These calculated values have been blurred a little, so none is exact.

According to approximate r²SCAN+rVV10, the work of separation per unit area for the PtSb(10-11) (P6_3/mmc)/Ba3P14(010) (P2_1/c) interface (remark: this method failed a lab check: work of separation) equals about 0.6 J/m^2.
Approximate r²SCAN+rVV10 with HSE06 band edges puts the Ev(CsCuO) - Ev(Bi2GeTe4) for CsCuO(110) (Cmcm)/Bi2GeTe4(0001) (R-3m) at about 0.23 eV.
What does approximate r2SCAN meta-GGA give for the lowest energy found at a separation of 4.2 Å relative to the nearest-neighbor pair (charge state +2) of Al on Sc's site next to a vacancy of O in cubic Sc2O3 (Ia-3)? about 0.9 eV.
Next is ZrS3 monolayer contacted by CoSi2(110), where approximate r²SCAN+rVV10 puts the work per unit area to rigidly separate the interface at 1.17 J/m^2.
Within the approximate HSE06 hybrid DFT approximation, the Em along [0 0 1] for vacancy-mediated Nb diffusion on the Hf sublattice in HfO2 (P2_1/c, monoclinic, 3- charge state) takes the value 3.2 eV.
For Cd in place of Al or Ga at the interface of Al0.25Ga0.75N on GaN(0001) (2.85×10¹⁴ per cm²), the energy change on moving the impurity from the main interface site to the Ga site in the bulk of Al0.25Ga0.75N expected from approximate r2SCAN meta-GGA is about 0.04 eV.
The transition level ε(4+/3+) measured from the VBM for a pair made of N substituting for O and F substituting for O (N_{O}–F_{O}) in bixbyite In2O3 (Ia-3), according to approximate HSE06 hybrid DFT, is 0.6 eV.
The approximate HSE06 hybrid DFT Eb (neutral defects, energy released on pairing) for interstitial H next to interstitial H in diamond-cubic Ge (Fd-3m) is 2.18 eV.
Within the approximate HSE06 hybrid DFT approximation, the Eb (La_{Ca}^{•} + H_{i}′ ⇌ (La_{Ca}-H_{i})^{×}, energy released on pairing) for a pair made of the H interstitial and La substituting for Ca (H_{i}–La_{Ca}) in cubic CaF2 takes the value 0.90 eV.
For monolayer BN stacked on monolayer In2Se3-oct, we find the approximate r²SCAN+rVV10 with HSE06 band edges Ec(BN) - Ec(In2Se3-oct) to be about 4.1 eV.
